Estimates for ideal, clean interfaces

## V₃Sn(100) grown on chrome carbide (100)
ML-r²SCAN+rVV10 results
interfacial work of separation: 4.74 J/m^2

## R3m MoS2(0001) on P-3m1 MgO2H2(0001)
ML-r²SCAN+rVV10 results
interfacial work of separation: 0.33 J/m^2

## titanium monosilicide (210) grown on ditantalum silicide (101)
ML-r²SCAN+rVV10 results
interfacial work of separation: 3.52 J/m^2

## TiGa₃(101) grown on trititanium aluminide (101̄0)
ML-r²SCAN+rVV10 results
interfacial work of separation: 3.78 J/m^2

## hafnium dihydride (101) grown on V₃B₂(110)
ML-r²SCAN+rVV10 results
interfacial work of separation: 3.72 J/m^2

## VTc(111) grown on nickel diantimonide (010)
ML-r²SCAN+rVV10 results
interfacial work of separation: 3.29 J/m^2

## NdPt₂(111) grown on Mo₅Ge₃(101)
ML-r²SCAN+rVV10 results
interfacial work of separation: 3.54 J/m^2

## Nb₅Se₄(110) grown on Ti₉Se₂(010)
ML-r²SCAN+rVV10 results
interfacial work of separation: 1.81 J/m^2

## Ni₂In₃(011̄1) grown on ruthenium dioxide (110)
ML-r²SCAN+rVV10 results
interfacial work of separation: 1.85 J/m^2

## potassium hexafluorosilicate (110) grown on AlGaAs₂(100) [zincblende (110)]
ML-r²SCAN+rVV10 results
interfacial work of separation: 0.45 J/m^2

## YGe₃(021) grown on thorium(IV) nitride (011̄5)
ML-r²SCAN+rVV10 results
remark: this method failed a lab check: work of separation
interfacial work of separation: 1.45 J/m^2

## cerium(001) on top of nickel monosilicide (111)
ML-r²SCAN+rVV10 results
remark: this method has passed no lab check, and failed one on pairs that react
interfacial work of separation: 3.24 J/m^2

## aluminum(100) grown on tantalum(110)
ML-r²SCAN+rVV10 results
interfacial work of separation: 4.39 J/m^2

## YGa₂(101̄1) grown on scandium diboride (0001)
ML-r²SCAN+rVV10 results
interfacial work of separation: 3.52 J/m^2

## cobalt disilicide (110) grown on yttrium borate (100)
ML-r²SCAN+rVV10 results
remark: this method failed a lab check: work of separation
interfacial work of separation: 1.4 J/m^2

## Bi₂In₄S₉(001) grown on lead selenide (110)
ML-r²SCAN+rVV10 results
interfacial work of separation: 0.58 J/m^2

## LaZn(110) grown on chromium tetraboride (101)
ML-r²SCAN+rVV10 results
interfacial work of separation: 2.74 J/m^2

## Cmcm NiB(110) on Amm2 BaTiO3(100)
ML-r²SCAN+rVV10 results
remark: this method failed a lab check: work of separation
interfacial work of separation: 1.71 J/m^2

## sodium yttrium sulfide (0001) grown on Ag₂BaSnS₄(010)
ML-r²SCAN+rVV10 results
interfacial work of separation: 0.3 J/m^2

## barium orthovanadate (011̄2) grown on rhombohedral barium titanate (112̄0)
ML-r²SCAN+rVV10 results
interfacial work of separation: 1.13 J/m^2

## molybdenum monocarbide (101̄0) grown on arsenic trisulfide (010)
ML-r²SCAN+rVV10 results
remark: this method failed a lab check: work of separation
interfacial work of separation: 1.08 J/m^2

## SrGa₄(112) grown on PaAs₂(001)
ML-r²SCAN+rVV10 results
interfacial work of separation: 1.04 J/m^2

## nickel disilicide (111) grown on zirconium nitride (100)
ML-r²SCAN+rVV10 results
interfacial work of separation: 2.18 J/m^2

## Ba₅Nb₄O₁₅(0001) grown on ScAl₃N₄(010) [wurtzite (11-20)]
ML-r²SCAN+rVV10 results
interfacial work of separation: 1.04 J/m^2